Output of a DFT surrogate for known or invented materials

RbAgCdTe2 (I-4m2) by ML-r2SCAN+rVV10 -> shear modulus 10 GPa
film of Re(0001) on SnO₂(101) by ML-r2SCAN+rVV10 (remark: this method failed a lab check) -> work of separation 2.7 J/m²
film of CuPd(110) on corundum-type In₂O₃(01−12) by ML-r2SCAN+rVV10 with HSE06 band edges -> electron barrier 0.2 eV
Pt₃Tc/a-HfO₂ by ML-r²SCAN (remark: a learned potential made the glass; this method failed a lab check) -> effective work function 4.8 eV
Pd₃Te₂(010)/Y₂Ti₂O₇(100) by ML-r2SCAN+rVV10 with HSE06 band edges (remark: this method failed a lab check) -> electron barrier 1.5 eV
largely disordered Ca₃Mo/a-Al₂O₃ by ML-r²SCAN (remark: a learned potential made the glass) -> unrelaxed work of separation 3.5 J/m²
CaGeO₉Si₃ (P-6c2), V_O defect by ML-r2SCAN with HSE06 band edges (remark: further charges may be stable) -> transition level above valence band (+1/0) 2.7 eV
4H-SiC covered by a-Si₀.₉Lu₀.₁O₁.₉₅ by ML-r2SCAN with hybrid band edges (remark: a learned potential made the glass; this method failed a lab check) -> electron barrier 2.6 eV
monolayer α-In2Se3 (octahedral In down) on Hf(10-10) by ML-r2SCAN+rVV10 with HSE06 band edges (remark: this method failed a lab check) -> electron barrier 0.1 eV
La5Ir2Rh5 (C2/m) by ML-r²SCAN -> plasma frequency 2.5 eV
F₆MgNaTl (P4₂nm), V_Na⁰ defect, at the Na-rich extreme by ML-r²SCAN -> formation energy 7.3 eV
BaCd₃Se₄ (Pmn2₁), (010) surface plane, from the bulk band edges by ML-HSE -> ionization energy 6.0 eV